{"compound": "Pb2SrFe2O6", "space_group": "I4/mmm", "method": "ML-HSE06", "estimated band-gap energy [eV]": 2.64}
{"compound": "LaRh2 on AlN(10-10)", "method": "ML-r2SCAN", "interfacial energy [J/m²]": 1.70}
{"compound": "MgInAlO4", "space_group": "Cmcm", "system": "neutral O vacancy, O-rich", "method": "ML-HSE06", "formation energy E_f [eV]": 5.02}
{"compound": "HfW2O8", "space_group": "P-3m1", "system": "(0001) surface plane", "method": "ML-r2SCAN", "ionization potential (IP) [eV]": 9.48}